These calculated values have been blurred a little, so none is exact.

The transition level above valence band (+1/0) obtained with approximate PBE0 for F on O's site next to a vacancy of Hf in monoclinic HfO2 (P21/c) (remark: the host may rearrange around F_O–v_Hf(+1); the host may rearrange around F_O–v_Hf(0)) is 1.92 eV.
Next is the vacancy–N complex (VTe–NTe) in cubic ZnTe (remark: the host may rearrange around N_Te–v_Te(-1); N_Te–v_Te can rearrange into a lower defect), where approximate r²SCAN puts the transition level above valence band (+1/-1) at about 0.72 eV.
Using approximate r²SCAN, we find that the transition level above valence band (-3/-4) for the Ta–N complex (TaHf–NO) in polar orthorhombic HfO2 (Pca2_1) (remark: some electrons of N_O–Ta_Hf(-3) may be the host's own; some electrons of N_O–Ta_Hf(-4) may be the host's own) is 5.36 eV.
Density functional theory with approximate r²SCAN puts the transition level above valence band (+1/0) for the C–Be complex (CN–BeB) in h-BN at about -0.31 eV.
For the H–vacancy complex (H_i–V_O) in hafnon (HfSiO4), the approximate PBE0 transition level above valence band (-2/-3) is about 7.0 eV.
The transition level above valence band (0/-2) for the La–Al complex (LaZr–AlHf) in HfZrO4 (Pc, an ordered alloy) (remark: Al_Hf–La_Zr(0) can rearrange into a lower defect; the host may rearrange around Al_Hf–La_Zr(0); Al_Hf–La_Zr can rearrange into a lower defect), according to approximate HSE, is about 1.5 eV.
What does approximate HSE give for the transition level above valence band (+1/-1) of Ga on Ge's site next to a vacancy of O in rutile GeO2 (P42/mnm)? 3.2 eV.
The short answer is that the approximate r²SCAN transition level above valence band (+2/0) for an oxygen divacancy (VO–VO) in theta-Al2O3 is 2.10 eV.
Question: For the Si–Ca complex (SiHf–CaHf) in monoclinic HfO2 (remark: the host may rearrange around Ca_Hf–Si_Hf(+1); a lower state of Ca_Hf–Si_Hf(+1) may be missing; the host may rearrange around Ca_Hf–Si_Hf(0)), what is the transition level above valence band (+1/0) in approximate r²SCAN? Answer: about 0.34 eV.
The approximate PBE0 functional places the transition level above valence band (+1/0) for P on Si's site next to a vacancy of Si in β-Si3N4 (P63/m) (remark: the host may rearrange around P_Si–v_Si(+1); the host may rearrange around P_Si–v_Si(0); P_Si–v_Si can rearrange into a lower defect) at about -0.2 eV.
Within the approximate r²SCAN approximation, the transition level above valence band (+2/+1) for C on N's site next to a vacancy of O in Si2N2O (Cmc21) takes the value -0.49 eV.
Q: What is the approximate r²SCAN transition level above valence band (+3/+2) for the Zn–La complex (ZnAl–LaAl) in corundum (Al2O3) (remark: La_Al–Zn_Al(+3) may not be converged; the host may rearrange around La_Al–Zn_Al(+2); the host may rearrange around La_Al–Zn_Al(+3))? A: -0.4 eV.
